Surrogate-model predictions

Within ML-r²SCAN+rVV10, hexagonal Na₃Sb(0001) on top of orthorhombic SrSi₆N₈(010) is found to have a work of separation of 0.75 J/m^2.
Within ML-r²SCAN+rVV10, fcc Ni(110) on top of orthorhombic RuSb₂(010) (remark: this method failed a lab check: work of separation) is found to have a work of separation of 2.39 J/m^2.
cubic TaC(100) on top of hexagonal LaCu₂(0001) was studied in ML-r²SCAN+rVV10, where its work of separation equals 2.26 J/m^2.
Within ML-r²SCAN+rVV10, tetragonal CuAlS₂(110) on top of vacancy-ordered double perovskite Cs₂ZrCl₆(110) is found to have a work of separation of 0.39 J/m^2.
Within ML-r²SCAN+rVV10, L12 CuAu₃(110) on top of hexagonal LaZn₅(101̄0) is found to have a work of separation of 3.5 J/m^2.
P42/mmc PtS(110) on Imma Zn2SnO4(001) [spinel (100)] was studied in ML-r²SCAN+rVV10, where its work of separation equals 1.48 J/m^2.
L10 NbIr(100) on top of hexagonal NdGa₂(0001) was studied in ML-r²SCAN+rVV10, where its work of separation equals 4.25 J/m^2.
Pm-3m YPd3(110) on Fddd Sc2Te3(001) was studied in ML-r²SCAN+rVV10 (remark: this method failed a lab check: work of separation), where its work of separation equals 1.87 J/m^2.